Task: estimate the ML-r2SCAN result for amorphous SiO2–SrO–MgO–GeO2 (74 mol% SiO2, 11 mol% SrO, 9 mol% MgO, 6 mol% GeO2) (remark: a learned potential made the glass).
Answer: zero-frequency dielectric constant 5.56

Q: What does ML-r2SCAN give for In2P4SnZn (#82) (temperature: 300)?
A: The r2SCAN-BTE orientationally averaged lattice thermal conductivity at 300 K in the isotopically pure limit is 41 W/mK.

Q: What does ML-r2SCAN give for HfCoNiAl (F-43m)?
A: The free-carrier plasma frequency is 2.86 eV.

Task: estimate the ML-r2SCAN result for LaMn6Ge6 (P6/mmm).
Answer: E_form -0.23 eV/atom